Machine-learning estimates, not calculations

1. monoclinic HfO2, Al on Hf's site next to Sr on Hf's site: estimated HSE06 (remark: shallow levels aren't counted) transition level above valence band (0/-1) 0.8 eV